Bear in mind that NbMnCd has an ML-estimated lattice thermal conductivity of 5.8 W/(m K).
Typical value at room temperature, ML-estimated phonon thermal conductivity of BaSb2Te4: 0.9 W m⁻¹ K⁻¹